Estimates for ideal, clean interfaces

Compound	Theory	Remark	Work of separation [J/m²]
CoSi₂(110) (Fm3̄m) grown on CsBr(110) (Pm3̄m)	ML-predicted r2SCAN+rVV10	this method failed a lab check: work of separation	0.45